Learned estimates of DFT results for possibly hypothetical materials (not simulated directly).

1. AgMo2O6 in C2/m: ML-HSE06 estimated energy gap 1.11 eV
2. SrCeNi₃IrAu₄ in P4/mmm: ML-r2SCAN heat of formation -0.36 eV/atom